Estimates, from a fitted model

# ML-estimated lattice part of the thermal conductivity [W/(m K)]; ML-estimated thermal conductivity κ [W/(m K)]; ML-estimated highest Γ-point phonon frequency [cm⁻¹]; ML-estimated Debye temperature [K]; ML-estimated formation enthalpy [eV per atom]
CdIrPr: 2.68 12 190 189 -0.53
EuBe2As2: 10.1 9 490 353 -0.79
SrHgSb2: 0.64 0.9 150 174 -0.58
HfS13: 1.65 1.7 560 187 -0.34
ZnSb4Nd2Si: 1.84 9 280 232 -0.69
Pr3Ho9Co4Ge2O26: 2.48 1.9 730 413 -3.14
Cr4GeTe7: 1.78 1.5 260 209 -0.35
CuFe0.29Si0.71Te2: 2.86 2.2 380 220 -0.18
In9Ag14Sb18Ru3: 0.64 7.2 200 173 -0.08
Nb0.8Co0.9Ru0.1Sb: 2.97 3.8 290 346 -0.34
K9FeCoBi12: 0.427 0.61 210 129 -0.35
RuSi0.1As2Te0.9: 2.66 3.6 340 285 -0.32
NaErCuSe3: 1.31 1.2 210 204 -1.34
AlCuRu2: 11.2 38 330 400 -0.24
As7Ag3Sn: 0.92 1.0 250 227 -0.02
Rb7In3As6: 0.70 0.9 210 156 -0.54
Ca0.92Li0.08Rh2Si2: 8.9 37 420 404 -0.93
BaCa5Ga2Sb8: 0.90 1.0 230 233 -0.87
Ga2RuV: 6.2 5.3 280 388 -0.37
Mn2NbPb: 5.3 9 220 253 -0.03
CrGeCo2: 13.2 15 260 400 -0.22
Ba3NdInSb4: 0.70 0.72 180 186 -1.08
Sn6PdRu: 1.28 11 210 229 -0.28
Al4Se3: 3.04 2.0 400 316 -0.70